Machine-learning estimates, not calculations

We ran ML-predicted HSE on the (Be_i + Sc_Hf) complex in hafnium dioxide (HfO2) (Pca2_1) and found that its E_b (isolated defects minus complex) for Sc_Hf[1−] + Be_i[2+] ⇌ (Sc_Hf–Be_i)[1+] is 0.74 eV.

When the (Sc_Si + N_Si) complex in 4H-carborundum is calculated with estimated HSE, the E_b (isolated defects minus complex) for p-type limit, E_F = E_v is 0.88 eV.